{"compound": "triclinic BaSr6Ta6Si4O30", "space_group": "#2", "method": "ML-GW (G0W0 from r2SCAN)", "predicted band gap [eV]": 5.6}